Estimates, from a fitted model

# ML-estimated compression modulus [GPa]; ML-estimated volume per atom V₀ [Å³]
Al2BaDy2O7, 162 12.15
Ga0.75In0.25Se, 32.6 25.4
Pbcn BaCs2O2, 27.0 27.8
Pd0.097Pt0.873S2, 49.8 18.33
NiBaAsCl, 49.7 23.6
Yb2NdSi2, 65 24.2
LaFe0.73In0.27O3, 169 12.64
Co2Si4N6C, 170 11.36
MnCrCoPd, 130 13.35
O22Re, 10.5 14.95
Zn0.99Y0.01O, 141 12.11
Br3Na, 10.9 30.8
ErGaO3, 186 11.82
Zn2PrS4, 62 21.2
Rb2VAs4, 21.7 30.0
Fe4CaP12, 148 13.93
Ca2PCl, 40.6 25.4
Cr11Ca20, 26.4 31.6
MoGe4, 129 16.49
In0.35Zr0.65F3.4, 45.5 14.72
Mg3Rh2As18, 75 20.8
Ti2AlC0.19N0.81, 168 13.11
Ca0.7Na0.3Fe2As2, 67 17.38
NiTe1.8Se0.2, 58 22.0
Ca2CuO2Mg2S2, 82 15.64
ReZn2O4, 122 11.86
InHo2LiB4O11, 129 10.69
KBaAsO4, 52 16.54
DyPt0.01Fe0.99O3, 187 11.29
Fe2BiO5, 101 13.03
Ca0.05Cu0.95AgO2, 91 12.01
ZrLi2, 33.9 20.6